Estimates, from a fitted model

For each compound: ML-estimated band gap E_g [eV]; ML-estimated shear modulus [gigapascals]; ML-estimated total thermal conductivity [W/(m K)]
Al3.8Ga0.2Ni3O8, 3.55, 94, 8.9
Rb3Mo2H3Se5S11, 1.94, 8.5, 0.97
Cd3.68Cu0.32Cr2I3, 1.39, 12.8, 0.79
Hf0.06W0.94S2, 2.01, 41.1, 64
GaCl (Cmcm, orthorhombic), 2.87, 10.3, 1.27
Mg2OSe, 4.36, 52, 5.6
Al0.77In0.23As0.39Sb0.61, 1.45, 31.5, 5.5
Zn0.95Sr0.05O, 3.21, 41.3, 12.2
La3Ti3TcTe3O11, 0.92, 37.0, 1.87
NaInS0.65Se1.35, 2.59, 23.0, 1.26
Cs3Bi0.2Sb1.8I9, 1.94, 6.6, 0.264
Zn0.6Hg0.4Se, 1.00, 21.9, 1.08
SiZnNiS4, 1.87, 30.2, 2.14
Ba3Sn1.5Bi1.5Se8, 1.33, 19.9, 0.471
MgZnSb2 (I4/mmm, tetragonal), 0.66, 27.2, 2.29
Na3SeClO4, 5.08, 15.9, 1.74
Y2.86Ca0.14GaO6, 5.55, 66, 3.82
Yb3CdBr11, 3.26, 9.0, 0.71
Cs2In3AgSe6 (C2/c, monoclinic), 1.84, 10.8, 0.496
PIrO4, 2.63, 61, 14.5
NaTlHfSe3, 1.35, 18.0, 0.66
RbNa6SnAs3, 0.88, 13.2, 0.90
Zn3Rb2S8Ge4Se2, 2.82, 14.9, 0.96
Al0.34Ga0.66As, 1.88, 44.8, 12.7
Sr3Bi0.31B0.75N0.97O0.05, 0.69, 28.8, 1.13
Cd5Ni2Mo2H2O14, 2.65, 31.6, 1.55
Cs2SnI5.7Br0.3, 1.27, 5.2, 0.379
Cs2Ga0.3Sn3Sb1.7S10, 2.27, 13.2, 0.59
WS1.98O0.02, 2.07, 42.1, 99
Al0.5Ga0.5AgO2 (Pna21, orthorhombic), 2.44, 24.7, 1.49
B0.96Tl0.04N, 4.66, 111, 41.0
Na2In2Sn0.08Ge0.92Te6, 1.41, 8.1, 0.67